Ra3Ga3NbSi2O14 [P321] / ML-DD-r²SCANH with spin-orbit coupling / excess of the least direct gap over the band gap by DD-r2SCANH: 0.090 eV
BaZnAsH [P4/nmm] / ML-DD-r²SCANH with spin-orbit coupling / excess of the least direct gap over the band gap by DD-r2SCANH: 0.009 eV
KMg7Bi3Se3 [R3] / ML-DD-r²SCANH with spin-orbit coupling / excess of the least direct gap over the band gap by DD-r2SCANH: 0.007 eV
LiP4N7 [Pmn2_1] / ML-DD-r²SCANH with spin-orbit coupling / excess of the least direct gap over the band gap by DD-r2SCANH: 0.144 eV
Pb3MgSe4 [P3m1] / ML-DD-r²SCANH with spin-orbit coupling / excess of the least direct gap over the band gap by DD-r2SCANH: 0.034 eV
CdSc2Te4 [I-4] / ML-DD-r²SCANH with spin-orbit coupling / excess of the least direct gap over the band gap by DD-r2SCANH: 0.161 eV
NaGaGeTe4 [I-4] / ML-DD-r²SCANH with spin-orbit coupling / excess of the least direct gap over the band gap by DD-r2SCANH: 0.418 eV
Zr3MoN6 [Iba2] / ML-DD-r²SCANH with spin-orbit coupling / excess of the least direct gap over the band gap by DD-r2SCANH: 0.125 eV
TeCaCuSi [Pmn2_1] / ML-DD-r²SCANH with spin-orbit coupling / excess of the least direct gap over the band gap by DD-r2SCANH: 0.104 eV
Mg2AlGa3Sn2N8 [P-1] / ML-DD-r²SCANH with spin-orbit coupling / excess of the least direct gap over the band gap by DD-r2SCANH: 0.000 eV
Ag2Zr4O9 [C2/m] / ML-DD-r²SCANH with spin-orbit coupling / excess of the least direct gap over the band gap by DD-r2SCANH: 0.036 eV
C10H16Ga2 [P2_1/c] / ML-DD-r²SCANH with spin-orbit coupling / excess of the least direct gap over the band gap by DD-r2SCANH: 0.037 eV
HfAl2PbF14 [P-1] / ML-DD-r²SCANH with spin-orbit coupling / excess of the least direct gap over the band gap by DD-r2SCANH: 0.018 eV
MgIn2Te2S2 [R-3m] / ML-DD-r²SCANH with spin-orbit coupling / excess of the least direct gap over the band gap by DD-r2SCANH: 0.022 eV
Y2Mg2B2N5Br [R-3m] / ML-DD-r²SCANH with spin-orbit coupling / excess of the least direct gap over the band gap by DD-r2SCANH: 0.398 eV
Zn2Ta2O7 [Cmc2_1] / ML-DD-r²SCANH with spin-orbit coupling / excess of the least direct gap over the band gap by DD-r2SCANH: 0.069 eV